Estimated by a model fitted to DFT

Fm-3m NaF(100) on I-43d Sc4C3(100) by ML-predicted r2SCAN+rVV10 -> W_sep 1.05 J/m²
YCu₅(101̄0) (P6/mmm)/Ba₃Nb₂O₈(0001) (R3̄m) interface by ML-predicted r2SCAN+rVV10 (remark: this method failed a lab check: work of separation) -> W_sep 0.95 J/m²
P63mc AlN(0001)A on Fm-3m HfO2(111) by ML-predicted r2SCAN+rVV10 -> W_sep 2.64 J/m²
Ba(110) in contact with polar orthorhombic hafnia-type ZrO₂(210) by ML-predicted r2SCAN+rVV10 (remark: this method failed a lab check: a work of adhesion's change between two substrates) -> W_sep 1.26 J/m²
LaCuO₃(101̄4) (R3̄c)/GaN(112̄0) (P6₃mc) interface by ML-predicted r2SCAN+rVV10 (remark: this method failed a lab check: work of separation) -> W_sep 1.9 J/m²
P63/mmc Zr2InN(0001) on I4/mmm In(101) by ML-predicted r2SCAN+rVV10 -> W_sep 3.24 J/m²
Fd-3m LaNi2(110) on Cmcm TiSi2(021) by ML-predicted r2SCAN+rVV10 -> W_sep 3.39 J/m²
TmAu(110) (Pm3̄m)/Sr₄As₂O(101) (I4/mmm) interface by ML-predicted r2SCAN+rVV10 (remark: this method failed a lab check: work of separation) -> W_sep 1.23 J/m²
RuAl(111) (Pm3̄m)/TlAgTe(001) (Pnma) interface by ML-predicted r2SCAN+rVV10 (remark: this method failed a lab check: work of separation) -> W_sep 2.36 J/m²
R-3m Ti8C5(0001) on R-3 CrGeTe3(0001) by ML-predicted r2SCAN+rVV10 (remark: this method failed a lab check: work of separation) -> W_sep 2.53 J/m²
YSi₂(001) (I4₁/amd)/Ga(001) (Cmce) interface by ML-predicted r2SCAN+rVV10 -> W_sep 1.45 J/m²
Fm-3m BaF2(111) on F-43m GaP(110) by ML-predicted r2SCAN+rVV10 -> W_sep 0.63 J/m²
Sr(111) in contact with Si-ended La₂SiO₅(010) by ML-predicted r2SCAN+rVV10 (remark: this method failed a lab check: a work of adhesion's change between two substrates) -> W_sep 0.79 J/m²
V₂GaC(0001) (P6₃/mmc)/Pd(111) (Fm3̄m) interface by ML-predicted r2SCAN+rVV10 -> W_sep 5.59 J/m²
YMg(100) (Pm3̄m)/HfW₂(100) (Fd3̄m) interface by ML-predicted r2SCAN+rVV10 -> W_sep 3.37 J/m²
I4/mmm WSi2(110) on I222 Ag2BaSnS4(010) by ML-predicted r2SCAN+rVV10 (remark: this method failed a lab check: work of separation) -> W_sep 1.3 J/m²